Estimates, from a fitted model

# ML-estimated mean atomic volume [Å³]; ML-estimated linear thermal expansion coefficient [10⁻⁶/K]; ML-estimated hardness [GPa]; ML-estimated Young's modulus [gigapascals]; ML-estimated incompressibility [GPa]
cerium ruthenium iodide Ce3RuI3 = 34.7, 20.6, 1.78, 34, 28.0
Bi7IO18Sm = 15.12, 13.6, 3.95, 80, 76
V3Sn2H5N2F9 = 12.02, 20.1, 3.10, 51, 31.8
Ca3PdAs3 = 23.6, 16.6, 3.92, 76, 58
Au6Ba3Co3F11O11 = 15.26, 16.4, 3.42, 53, 49.0
Ce3Ge13Rh4 = 18.70, 12.8, 4.56, 130, 105
HBr0.94Cl0.06 = 21.9, 42.2, 0.336, 10, 7.5
Cd5Mg4Te2 = 24.9, 19.5, 1.62, 54, 43.1